ordered LaAg₃Te₁.₅S₁.₅ (R-3) (evaluated at temperature T = 300 K) was studied in ML-DFT (r2SCAN), where its percent of heat-carrying phonon scattering due to four-phonon processes equals 25.1.
Within ML-r2SCAN+rVV10, tantalum trisulphide (P-1) (evaluated at temperature T = 300 K) is found to have a percent of heat-carrying phonon scattering due to four-phonon processes of 4.73.
Within ML-DFT (r2SCAN), MgAs₂C₂ (R3m) (evaluated at temperature T = 300 K) is found to have a percent of heat-carrying phonon scattering due to four-phonon processes of 12.1.
Within ML-DFT (r2SCAN), Al2TiO5 (C2/c) (at 300 K) is found to have a percent of heat-carrying phonon scattering due to four-phonon processes of 7.4.
Within ML-r2SCAN+rVV10, NdKSe₂ (R-3m) (evaluated at temperature T = 300 K) is found to have a percent of heat-carrying phonon scattering due to four-phonon processes of 11.2.
Within ML-DFT (r2SCAN), Rh₂SrO₄ (Fd-3m) (evaluated at temperature T = 300 K) is found to have a percent of heat-carrying phonon scattering due to four-phonon processes of 4.55.
VMg₂Y₃S₈ (R-3m) (evaluated at temperature T = 300 K) was studied in ML-DFT (r2SCAN), where its percent of heat-carrying phonon scattering due to four-phonon processes equals 6.3.
Within ML-DFT (r2SCAN), Pb₇SnIn₁₆Li₂O₄₁ (P-3m1) (evaluated at temperature T = 300 K) is found to have a percent of heat-carrying phonon scattering due to four-phonon processes of 6.2.
Within ML-DFT (r2SCAN), Fe2TiGe (Fm-3m) (at 300 K) is found to have a percent of heat-carrying phonon scattering due to four-phonon processes of 7.9.
CoAl₃B₄O₁₂ (R32) (evaluated at temperature T = 300 K) was studied in ML-DFT (r2SCAN), where its percent of heat-carrying phonon scattering due to four-phonon processes equals 2.87.
Within ML-r2SCAN+rVV10, SrBi2Se2S2 (Cccm) (at 300 K) is found to have a percent of heat-carrying phonon scattering due to four-phonon processes of 12.6.
Within ML-DFT (r2SCAN), BiSbO3 (Pmc21) (at 300 K) is found to have a percent of heat-carrying phonon scattering due to four-phonon processes of 15.7.
Ta₃As₂Te₅ (I-43m) (evaluated at temperature T = 300 K) was studied in ML-DFT (r2SCAN), where its percent of heat-carrying phonon scattering due to four-phonon processes equals 2.54.
Within ML-r2SCAN+rVV10, SbPoAt (Pnma) (evaluated at temperature T = 300 K) is found to have a percent of heat-carrying phonon scattering due to four-phonon processes of 15.5.
KHTeS₃ (P-1) (evaluated at temperature T = 300 K) was studied in ML-DFT (r2SCAN), where its percent of heat-carrying phonon scattering due to four-phonon processes equals 14.4.
Ca₂SrP₂ (P-3m1) (evaluated at temperature T = 300 K) was studied in ML-r2SCAN+rVV10, where its percent of heat-carrying phonon scattering due to four-phonon processes equals 6.1.